Approximate values from a learned model (not first-principles results).

F$_{48}$FrGa$_8$MgSc$_7$ (R3m)
functional: ML-r2SCAN+U
volume per atom: 15 Å³ per atom

Ni$_5$Si$_3$ (P4/mmm)
functional: ML-r2SCAN meta-GGA
volume per atom: 11 Å³ per atom

YSc2CaTiN5 (Pmmm)
functional: ML-r2SCAN meta-GGA
volume per atom: 12 Å³ per atom

CaZr4Nb6Sn4C8 (P-6m2)
functional: ML-r2SCAN meta-GGA
volume per atom: 16 Å³ per atom

GaSc$_5$Te$_4$ (I4/m)
functional: ML-r2SCAN meta-GGA
volume per atom: 25 Å³ per atom

Pd2Pt5Ni (Pbam)
functional: ML-r2SCAN meta-GGA
volume per atom: 15 Å³ per atom

O$_8$P$_2$Sb$_3$ (P2$_1$/c)
functional: ML-r2SCAN meta-GGA
volume per atom: 16 Å³ per atom

CaLa$_4$Ni$_5$ (R$\bar{3}$m)
functional: ML-r2SCAN meta-GGA
volume per atom: 23 Å³ per atom

AuGaH$_2$Ti$_4$ (P$\bar{6}$m2)
functional: ML-r2SCAN meta-GGA
volume per atom: 13 Å³ per atom

CuSb$_2$Sr (Cmcm)
functional: ML-r2SCAN+rVV10
volume per atom: 26 Å³ per atom

Mo$_7$SV$_8$ (P4mm)
functional: ML-r2SCAN+rVV10
volume per atom: 14 Å³ per atom

CsO$_6$TaW (Pnma)
functional: ML-r2SCAN meta-GGA
volume per atom: 16 Å³ per atom

As$_3$C$_6$Dy$_4$Ti$_8$ (Immm)
functional: ML-r2SCAN meta-GGA
volume per atom: 15 Å³ per atom

InPb$_2$Pt$_3$Yb$_3$ (Amm2)
functional: ML-r2SCAN meta-GGA
volume per atom: 23 Å³ per atom

Sr2MgBi3Al4 (P-4m2)
functional: ML-r2SCAN meta-GGA
volume per atom: 28 Å³ per atom

Ca$_3$Cr$_8$Mg$_4$Sr$_9$ (P4/mmm)
functional: ML-r2SCAN meta-GGA
volume per atom: 33 Å³ per atom